Within ML-r2SCAN with HSE06 band edges, RhTe on Ge(110) (remark: this method failed a lab check) is found to have an electron injection barrier of 0.62 eV.

BL SrLa₂O₄ was studied in ML-r2SCAN+rVV10 (remark: this method failed a lab check), where its work of separation W_sep equals 0.402 J/m².

tetragonal Ta₅Ge₃(110)/rhombohedral CaCN₂(011̄2) was studied in ML-r2SCAN+rVV10 (remark: this method failed a lab check), where its W_sep equals 1.30 J/m².

melt-quenched amorphous (SrO)₀.₅₇(ZnO)₀.₄₃ was studied in ML-r2SCAN+rVV10 (remark: a learned potential made the glass), where its formation energy E_f equals -2.37 eV/atom.